Read every value below as a machine-learned estimate of what the stated method would give, not as a calculation or measurement. Some random noise has been added.

Method: surrogate DFT-HSE06; property: neutral-state binding energy; structure: an added nickel atom on top of the layer with carbon on the Se sublattice as its nearest neighbour in WSe2 monolayer; value: about 2.4 eV.
The surrogate DFT-r2SCAN number for the work of adhesion (energy per area to part the interface into relaxed surfaces, leaving the impurity where the energy is lower) of the Mg(0001)/Ti2N(111) stack with 1/4 ML of hydrogen between the layers (remark: not checked against measurements) is 1.6 J/m2.
Using surrogate DFT-HSE06, we find that the binding energy (positive if they attract) (between neutral defects) for the niobium–indium complex (NbSi–InSi) in Si is about 1.9 eV.
The surrogate DFT-HSE06 value of the binding energy of the complex for neutral pair from neutral constituents (positive = bound) for a fluorine–magnesium defect pair (F_S–Mg_Mo) in 2H-MoS2 is about 2.07 eV.
The surrogate DFT-HSE06 data give the pairing energy for neutral defects (positive if bound) for a Te-on-O substitution adjacent to the Al interstitial in sinoite (Si$_{2}$N$_{2}$O) as about 0.29 eV.
Q: What is the surrogate DFT-HSE06 pairing energy (neutral pair from neutral constituents, energy cost of separating the pair) for an aluminum interstitial defect next to a fluorine interstitial defect (Al_i–F_i) in zincblende Si0.5Ge0.5 (ordered alloy)? A: 1.5 eV.
Note on the (Hf_Si + Cu_i) complex in zinc-blende Si0.5Ge0.5 (an ordered alloy): association energy (neutral defects, positive if bound) with surrogate DFT-HSE06 is 1.9 eV.
At the surrogate DFT-HSE06 level, the association energy (neutral defects, energy cost of separating the pair) for the As–Si complex (AsF–SiF) in calcium difluoride (Fm-3m) is 2.8 eV.
Estimated pairing energy (neutral defects, > 0 is attractive) for Ba$_\text{Ti}$–Pt$_\text{i}$ in rutile (titanium dioxide) (surrogate DFT-HSE06): about 4.6 eV.
The entry for vanadium at an interstitial site next to Ru at an interstitial site in rhombohedral AlLaO₃ records the surrogate DFT-HSE06 pair binding energy (energy cost of separating the pair) for neutral pair from neutral constituents as 1.6 eV.
The value we adopt for the surrogate DFT-r2SCAN relaxed work of separation (cost per unit area of detaching the film, with the impurity on the more favourable face) of the W(110)-on-Ta-terminated tungsten carbide-structured TaN(0001) interface carrying 0.43 ML of sulfur (remark: not checked against measurements) is about 1.64 J/m2.
In surrogate DFT-HSE06, the binding energy (positive if they attract) (between neutral defects) associated with a vacancy of Ge next to Au on Ge's site in zinc-blende SiGe (F-43m, an ordered alloy) is about 1.27 eV.
Using surrogate DFT-HSE06, we find that the binding energy (positive if they attract) (between neutral defects) for the O-Cl pair (O$_{i}$–Cl$_{Te}$) in zinc-blende CdTe (F$\bar{4}$3m) is 1.3 eV.
In the surrogate DFT-r2SCAN description of the Al(001)/LaScO3(100) interface with a sheet density of 9.8e14 oxygen atoms per cm² (remark: not checked against measurements), the work of adhesion (energy per area to part the interface into relaxed surfaces, leaving the impurity where the energy is lower) is 1.4 J/m2.
